{"compound": "HfNi2Ga on InP(110)", "method": "ML-r2SCAN with HSE06 band edges", "remark": "this method failed a lab check", "electron injection barrier [eV]": 0.22}
{"compound": "MoSi2 on ZnO(0001)", "method": "ML-r2SCAN with HSE06 band edges", "remark": "this method failed a lab check", "electron injection barrier [eV]": -0.60}
{"compound": "Mo3P/diamond(111) interface", "method": "ML-r2SCAN with HSE06 band edges", "remark": "this method failed a lab check", "electron injection barrier [eV]": 4.22}
{"compound": "Nb3Ir/SiGe(100) interface", "method": "ML-r2SCAN with HSE06 band edges", "remark": "this method failed a lab check", "electron injection barrier [eV]": 0.57}
{"compound": "Ta3B4/GaN(000-1) interface", "method": "ML-r2SCAN with HSE06 band edges", "remark": "this method failed a lab check", "electron injection barrier [eV]": 0.55}
{"compound": "LuB2 on AlGaSb2(001)", "method": "ML-r2SCAN with HSE06 band edges", "remark": "this method failed a lab check", "electron injection barrier [eV]": 0.42}
{"compound": "Re3B/ZnS(110) interface", "method": "ML-r2SCAN with HSE06 band edges", "remark": "this method failed a lab check", "electron injection barrier [eV]": 1.24}
{"compound": "Ca2In/BP(001) interface", "method": "ML-r2SCAN with HSE06 band edges", "remark": "this method failed a lab check", "electron injection barrier [eV]": 0.88}
{"compound": "Ti2N on Si(001), with segregated Hf", "method": "ML-r2SCAN with HSE06 band edges", "remark": "this method failed a lab check", "electron injection barrier [eV]": 0.35}
{"compound": "ZrPd3/AlGaN2(10-10) interface", "method": "ML-r2SCAN with HSE06 band edges", "remark": "this method failed a lab check", "electron injection barrier [eV]": 1.83}
{"compound": "YIn/CdS(000-1) interface", "method": "ML-r2SCAN with HSE06 band edges", "remark": "this method failed a lab check", "electron injection barrier [eV]": -0.03}
{"compound": "Y3Si5 on 4H-SiC(000-1)", "method": "ML-r2SCAN with HSE06 band edges", "remark": "this method failed a lab check", "electron injection barrier [eV]": 2.08}
{"compound": "Mo3Ga/3C-SiC(110) interface", "method": "ML-r2SCAN with HSE06 band edges", "remark": "this method failed a lab check", "electron injection barrier [eV]": 0.50}
{"compound": "Pt3Sn on N-terminated diamond(001)", "method": "ML-r2SCAN with HSE06 band edges", "remark": "this method failed a lab check", "electron injection barrier [eV]": 3.29}
{"compound": "ZrZn/β-Ga2O3(100) interface", "method": "ML-r2SCAN with HSE06 band edges", "remark": "this method failed a lab check", "electron injection barrier [eV]": 0.09}
{"compound": "YCu5/AlSb(001) interface", "method": "ML-r2SCAN with HSE06 band edges", "remark": "this method failed a lab check", "electron injection barrier [eV]": 0.71}
{"compound": "ErPt2 on InGaP2(001)", "method": "ML-r2SCAN with HSE06 band edges", "remark": "this method failed a lab check; 4f levels left out", "electron injection barrier [eV]": 0.62}
{"compound": "ScAu/H-terminated diamond(100) interface", "method": "ML-r2SCAN with HSE06 band edges", "remark": "this method failed a lab check", "electron injection barrier [eV]": 4.52}
{"compound": "ScAs/SiGe(100) interface", "method": "ML-r2SCAN with HSE06 band edges", "remark": "this method failed a lab check", "electron injection barrier [eV]": 0.45}
{"compound": "Ni3Sn4 on diamond(001)", "method": "ML-r2SCAN with HSE06 band edges", "remark": "this method failed a lab check", "electron injection barrier [eV]": 4.57}
{"compound": "TiRe/InAlAs2(001) interface", "method": "ML-r2SCAN with HSE06 band edges", "remark": "this method failed a lab check", "electron injection barrier [eV]": 0.51}
{"compound": "LaIr5/InAs(100) interface", "method": "ML-r2SCAN with HSE06 band edges", "remark": "this method failed a lab check", "electron injection barrier [eV]": -0.55}
{"compound": "ScGa3/AlN(0001) interface", "method": "ML-r2SCAN with HSE06 band edges", "remark": "this method failed a lab check", "electron injection barrier [eV]": 2.45}
{"compound": "Ir/α-Ga2O3(0001) interface", "method": "ML-r2SCAN with HSE06 band edges", "remark": "this method failed a lab check", "electron injection barrier [eV]": 1.44}
{"compound": "V3Ge/SiGe(100) interface", "method": "ML-r2SCAN with HSE06 band edges", "remark": "this method failed a lab check", "electron injection barrier [eV]": 0.64}
{"compound": "ZrZn on InP(001)", "method": "ML-r2SCAN with HSE06 band edges", "remark": "this method failed a lab check", "electron injection barrier [eV]": 0.30}
{"compound": "Y5Si3/O-terminated diamond(100) interface", "method": "ML-r2SCAN with HSE06 band edges", "remark": "this method failed a lab check", "electron injection barrier [eV]": 3.66}
{"compound": "Ti5Ge3/Ge(110) interface", "method": "ML-r2SCAN with HSE06 band edges", "remark": "this method failed a lab check", "electron injection barrier [eV]": 0.52}
{"compound": "CoGa3/SiGe(110) interface", "method": "ML-r2SCAN with HSE06 band edges", "remark": "this method failed a lab check", "electron injection barrier [eV]": 0.72}
{"compound": "Zr5Ge3 on GaN(10-10)", "method": "ML-r2SCAN with HSE06 band edges", "remark": "this method failed a lab check", "electron injection barrier [eV]": 0.81}
{"compound": "NbPtSi on Si(111)", "method": "ML-r2SCAN with HSE06 band edges", "remark": "this method failed a lab check", "electron injection barrier [eV]": 0.58}
{"compound": "PtIn2 on ZnO(0001)", "method": "ML-r2SCAN with HSE06 band edges", "remark": "this method failed a lab check", "electron injection barrier [eV]": -0.26}